According to ML-HSE06 + spin-orbit coupling, the interface of Hg0.3125Zn0.5625Mg0.125Se with CdS, (001) orientation, at the in-plane lattice constant of InP (remark: this method failed a lab check) has an electron barrier from the first layer into the second of 0.05 eV. According to ML-HSE06 + spin-orbit coupling, Hg0.1875Mg0.8125Te/Hg0.125Cd0.875Te on CdTe(001) (remark: this method failed a lab check) has an electron barrier from the first layer into the second of -0.59 eV. According to ML-HSE06 + spin-orbit coupling, Al0.4375Ga0.5625Sb/Al0.75Ga0.25P on AlSb(001) (remark: this method failed a lab check) has an electron barrier from the first layer into the second of -0.86 eV. According to ML-HSE06 + spin-orbit coupling, the interface of InGaAs (In content 37.5%) with In0.875Al0.0625Ga0.0625P, (001) orientation, at the in-plane lattice constant of GaAs (remark: this method failed a lab check) has an electron barrier from the first layer into the second of 0.28 eV. At the ML-HSE06 + spin-orbit coupling level, In0.625Ga0.375Sb/InP0.625Sb0.375 on AlSb(001) (remark: this method failed a lab check) shows an electron barrier from the first layer into the second of -0.29 eV. At the ML-HSE06 + spin-orbit coupling level, the interface of Zn0.1875Cd0.5625Mg0.25Te with ZnSeTe (Te content 56.25%), (001) orientation, at the in-plane lattice constant of CdTe (remark: this method failed a lab check) shows an electron barrier from the first layer into the second of -0.34 eV. According to ML-HSE06 + spin-orbit coupling, the interface of ZnCdSe (Zn content 56.25%) with Si0.625Ge0.25Sn0.125, (110) orientation, at the in-plane lattice constant of Ge (remark: this method failed a lab check) has an electron barrier from the first layer into the second of 0.10 eV. According to ML-HSE06 + spin-orbit coupling, Hg0.0625Zn0.75Cd0.1875S0.75Te0.25/In0.5Al0.375Ga0.125As on Zn0.25Cd0.75S(001) (remark: this method failed a lab check) has an electron barrier from the first layer into the second of 0.01 eV. According to ML-HSE06 + spin-orbit coupling, the interface of InGaAs (In content 56.25%) with GaAs, (001) orientation, at the in-plane lattice constant of GaAs (remark: this method failed a lab check) has an electron barrier from the first layer into the second of 0.41 eV. According to ML-HSE06 + spin-orbit coupling, the interface of In0.0625Al0.125Ga0.8125N with InAlN (In content 37.5%), (0001) orientation, at the in-plane lattice constant of ZnO (remark: this method failed a lab check) has an electron barrier from the first layer into the second of -0.28 eV. According to ML-HSE06 + spin-orbit coupling, the interface of InPSb (Sb content 6.25%) with HgMgS (Hg content 37.5%), (110) orientation, at the in-plane lattice constant of InP (remark: this method failed a lab check) has an electron barrier from the first layer into the second of -0.09 eV. At the ML-HSE06 + spin-orbit coupling level, the interface of GaAs with ZnMgS (Zn content 25%), (110) orientation, at the in-plane lattice constant of AlAs0.5P0.5 (remark: this method failed a lab check) shows an electron barrier from the first layer into the second of 0.25 eV. At the ML-HSE06 + spin-orbit coupling level, the interface of SiGe (Ge content 96.875%) with SiGe (Ge content 53.125%), (110) orientation, at the in-plane lattice constant of Ge (remark: this method failed a lab check) shows an electron barrier from the first layer into the second of -0.12 eV. According to ML-HSE06 + spin-orbit coupling, the interface of In0.1875Ga0.8125As0.25Sb0.75 with AlAs, (001) orientation, at the in-plane lattice constant of GaSb (remark: this method failed a lab check) has an electron barrier from the first layer into the second of 0.19 eV. At the ML-HSE06 + spin-orbit coupling level, the interface of InGaAs (In content 43.75%) with In0.6875Al0.3125As0.625P0.375, (001) orientation, at the in-plane lattice constant of In0.25Al0.75As (remark: this method failed a lab check) shows an electron barrier from the first layer into the second of 0.38 eV. According to ML-HSE06 + spin-orbit coupling, the interface of InGaP (In content 62.5%) with HgZnS (Hg content 56.25%), (001) orientation, at the in-plane lattice constant of GaAs (remark: this method failed a lab check) has an electron barrier from the first layer into the second of -0.85 eV.